triclinic C$_{10}$H$_{14}$I$_2$Y$_2$O$_2$Pd (P$\bar{1}$, #2) by ML-r²SCAN+rVV10 -> crystal density 2.82 g/cm³
orthorhombic SrCaCdSbAs (Cmc2$_1$, #36) by ML-r²SCAN+rVV10 -> electron density-of-states effective mass 0.35 m_e
monoclinic Ba$_6$Pd$_2$Sn (C2/m, #12) by ML-r²SCAN+rVV10 -> stiffness coefficient c$_{66}$ 7.0 GPa
tetragonal Cs$_2$NpSb$_4$ (I4/mmm, #139) by ML-r²SCAN+rVV10 -> splitting between the lowest CB and the next like-spin CB 0.02 eV